Estimates for ideal, clean interfaces

| Formula | Method | Remark | Result |
|---|---|---|---|
| InTaO4(−111) with a La(111) overlayer | surrogate r²SCAN+rVV10 | this method failed a lab check: a work of adhesion's change between two substrates | interface separation energy 2.9 J m⁻² |
| Pnnm PtGe2(010) on P6/mmm TaB2(10-11) | surrogate r²SCAN+rVV10 | - | work of separation per unit area 1.9 J m⁻² |
| rock-salt NdSb(100)/cubic BaS(100) stack | surrogate r²SCAN+rVV10 | this method failed a lab check: work of separation | work of separation per unit area 1 J m⁻² |
| P6222 NbGe2(0001) on P63/mmc AgCoO2(0001) | surrogate r²SCAN+rVV10 | this method failed a lab check: work of separation | work of separation per unit area 2.2 J m⁻² |
| fcc Al(110)/cubic VN(100) stack | surrogate r²SCAN+rVV10 | - | work of separation per unit area 1.3 J m⁻² |
| orthorhombic Ag3Sn(100)/cubic Cs2PtCl6(111) stack | surrogate r²SCAN+rVV10 | this method failed a lab check: work of separation | work of separation per unit area 0.4 J m⁻² |
| kagome CoSn(0001)/cubic YN(100) stack | surrogate r²SCAN+rVV10 | this method failed a lab check: work of separation | work of separation per unit area 1.5 J m⁻² |
| ε-GaSe(0001)/cubic AgCl(100) stack | surrogate r²SCAN+rVV10 | - | work of separation per unit area 0.4 J m⁻² |
| cubic TbHg(110)/hexagonal Nb5N6(0001) stack | surrogate r²SCAN+rVV10 | - | work of separation per unit area 2.6 J m⁻² |
| tetragonal Nb5Si3(110)/bcc W(110) stack | surrogate r²SCAN+rVV10 | - | work of separation per unit area 5 J m⁻² |
| orthorhombic YGe3(010)/cubic K2PtCl6(110) stack | surrogate r²SCAN+rVV10 | this method failed a lab check: work of separation | work of separation per unit area 2.2 J m⁻² |
| Pm-3m YAg(111) on P-3m1 CaI2(0001) | surrogate r²SCAN+rVV10 | this method failed a lab check: work of separation | work of separation per unit area 0.3 J m⁻² |
| Sr2TiO4(001) with a Pt(001) overlayer | surrogate r²SCAN+rVV10 | this method failed a lab check: a work of adhesion's change between two substrates | interface separation energy 1.4 J m⁻² |
| Pna21 ZnGeN2(010) on P21/m HfS3(001) | surrogate r²SCAN+rVV10 | - | work of separation per unit area 0.3 J m⁻² |
| Fm-3m Th(100) on R-3m Ti5Al2C3(0001) | surrogate r²SCAN+rVV10 | - | work of separation per unit area 2.8 J m⁻² |
| cubic Rb2TeCl6(110)/cubic InP(110) stack | surrogate r²SCAN+rVV10 | - | work of separation per unit area 0.3 J m⁻² |
| CsCl-type NdHg(111)/cubic Ge(111) stack | surrogate r²SCAN+rVV10 | this method failed a lab check: work of separation | work of separation per unit area 2.1 J m⁻² |
| bcc Mo(100)/cubic MgPd(100) stack | surrogate r²SCAN+rVV10 | - | work of separation per unit area 4.6 J m⁻² |
| monoclinic HfTe3(001)/orthorhombic CaAg(001) stack | surrogate r²SCAN+rVV10 | - | work of separation per unit area 1.6 J m⁻² |
| hexagonal Ho(10-11)/cubic ScPt(110) stack | surrogate r²SCAN+rVV10 | - | work of separation per unit area 2.6 J m⁻² |
| Im-3m Mo(110) on P63/mmc Ti(10-10) | surrogate r²SCAN+rVV10 | - | work of separation per unit area 5.5 J m⁻² |
| CsCl-type NdHg(110)/cubic BeS(110) stack | surrogate r²SCAN+rVV10 | this method failed a lab check: work of separation | work of separation per unit area 1 J m⁻² |
| MgF2(100) with a Na(110) overlayer | surrogate r²SCAN+rVV10 | this method failed a lab check: a work of adhesion's change between two substrates | interface separation energy 0.4 J m⁻² |
| R-3 Pd20Te7(11-20) on Fm-3m Pd(100) | surrogate r²SCAN+rVV10 | - | work of separation per unit area 2.8 J m⁻² |